Surrogate-model predictions

1. rutile SnO2, nearest-neighbor pair of F on the O site and C replacing an O atom: ML-predicted HSE06 (remark: shallow levels aren't counted) transition level above valence band (+5/+3) 1.11 eV
2. diamond, substitutional Bi on the C sublattice beside B replacing a C atom: estimated HSE06 (remark: shallow levels aren't counted) transition level above valence band (-1/-2) 4.97 eV
3. rhombohedral LaAlO3 (R-3c), Fe on La's site next to O on La's site: ML-predicted HSE06 (remark: shallow levels aren't counted) -5/-6 level, VBM-referenced 4.83 eV
4. zinc-blende GaAs (F-43m), complex of Ta at a site normally held by Ga and the Se_As substitutional defect at nearest-neighbour separation: ML-estimated HSE06 (remark: shallow levels aren't counted) transition level above valence band (+3/+2) 0.07 eV